Formula	Symmetry	Functional	Daylight transmittance of a 10 nm film [%]
magnesium palladium telluride (MgPd2Te6)	C2/m	ML-r2SCAN+rVV10	26.3
La4BiPSe2	P2/m	ML-r2SCAN+rVV10	54.3
Mg5Ni2RuPtRh4	P4/mmm	ML-r2SCAN meta-GGA	25.8
HfZn2Pt	Cmcm	ML-r2SCAN meta-GGA	24.7
intermetallic Au6CuSn	I4/mmm	ML-r2SCAN meta-GGA	35.4
intermetallic FeCoAl3	C2/m	ML-r2SCAN meta-GGA	24.7
CeNb3AlCo5P4	Pm-3m	ML-r2SCAN meta-GGA	19.5
silver bismuth antimonide (Ag15Bi2Sb2)	Fm-3m	ML-r2SCAN+rVV10	23.8
intermetallic RhCaAu2Ga2	P-3m1	ML-r2SCAN meta-GGA	31.8
Cu5Te8Pd5	P-3m1	ML-r2SCAN+rVV10	39.3
intermetallic CaY2Ga9	R-3m	ML-r2SCAN meta-GGA	15.1
In4Te4Pd10Au	R-3m	ML-r2SCAN meta-GGA	29.8